Machine-learning estimates, not calculations

ML-predicted HSE06 gives a complex of As substituting for Si and F substituting for Si in 4H-SiC (remark: shallow levels aren't counted) a donor ionization energy (+/0) of 1.44 eV.